Learned estimates of DFT results (not simulated directly)

We ran ML-r2SCAN on SrZn2Si2 (I4/mmm) and found that its imaginary dielectric function ε2 (interband only) at 1 eV is 11.3.
When NbFeCo2 (Fm-3m) is calculated with ML-r2SCAN, the imaginary dielectric function ε2 (interband only) at 1 eV is 18.7.
When Y2ScPt3P4 (P-4m2) is calculated with ML-r2SCAN, the imaginary dielectric function ε2 (interband only) at 1 eV is 19.0.
When Y2Rh3B6 (Cmmm) is calculated with ML-r2SCAN, the imaginary dielectric function ε2 (interband only) at 1 eV is 28.7.
We ran ML-r2SCAN on Be2Nb9V4Co3Ru3 (P-3m1) and found that its imaginary dielectric function ε2 (interband only) at 1 eV is 59.
When Mg9Zn3Cu4Ni8Sn12 (P4mm) is calculated with ML-r2SCAN, the imaginary dielectric function ε2 (interband only) at 1 eV is 25.7.
We ran ML-r2SCAN on Y4Ni3Ga (Pmm2) and found that its imaginary dielectric function ε2 (interband only) at 1 eV is 37.7.
We ran ML-r2SCAN on Y10ScZn11SnB2 (Pm) and found that its imaginary dielectric function ε2 (interband only) at 1 eV is 31.3.
When Zn8Ga2Ni3Pt3 (P21/m) is calculated with ML-r2SCAN, the imaginary dielectric function ε2 (interband only) at 1 eV is 34.4.
When LuRe2 (Fd-3m) is calculated with ML-r2SCAN, the imaginary dielectric function ε2 (interband only) at 1 eV is 48.9.
We ran ML-r2SCAN on PtSnGa4 (F-43m) and found that its imaginary dielectric function ε2 (interband only) at 1 eV is 41.9.
When SrMgBi (Pnma) is calculated with ML-r2SCAN, the imaginary dielectric function ε2 (interband only) at 1 eV is 8.2.
When PmCr2C2 (I4/mmm) is calculated with ML-r2SCAN, the imaginary dielectric function ε2 (interband only) at 1 eV is 29.1.
When WSc3Fe4 (I4/mmm) is calculated with ML-r2SCAN, the imaginary dielectric function ε2 (interband only) at 1 eV is 33.7.
When PdCu2Al6 (Immm) is calculated with ML-r2SCAN, the imaginary dielectric function ε2 (interband only) at 1 eV is 8.1.
When CaY2Cu2 (P4/mbm) is calculated with ML-r2SCAN, the imaginary dielectric function ε2 (interband only) at 1 eV is 36.3.
We ran ML-r2SCAN on LiAl2Fe3Co2Rh6Au2 (P4/mmm) and found that its imaginary dielectric function ε2 (interband only) at 1 eV is 32.6.
We ran ML-r2SCAN on Mn2SeGa (Fm-3m) and found that its imaginary dielectric function ε2 (interband only) at 1 eV is 14.8.
We ran ML-r2SCAN on Rh2MgGe (Pmmn) and found that its imaginary dielectric function ε2 (interband only) at 1 eV is 22.7.
We ran ML-r2SCAN on In2AgAu2 (P4/mbm) and found that its imaginary dielectric function ε2 (interband only) at 1 eV is 54.0.
When MgZr2Mn (P4/mmm) is calculated with ML-r2SCAN, the imaginary dielectric function ε2 (interband only) at 1 eV is 33.3.
When LaGa2As3 (P-3m1) is calculated with ML-r2SCAN, the imaginary dielectric function ε2 (interband only) at 1 eV is 6.6.
When Zr9Ag9Pd6Rh (I-4m2) is calculated with ML-r2SCAN, the imaginary dielectric function ε2 (interband only) at 1 eV is 35.6.
When Y3GaNi6 (Fmm2) is calculated with ML-r2SCAN, the imaginary dielectric function ε2 (interband only) at 1 eV is 39.8.